Machine-learning estimates, not calculations

Calculations on the N interstitial neighboring Ta substituting for Hf in o-hafnia in Pca21 with ML-estimated HSE06 (remark: shallow levels aren't counted) yield a transition level above valence band (+3/+2) of 1.7 eV.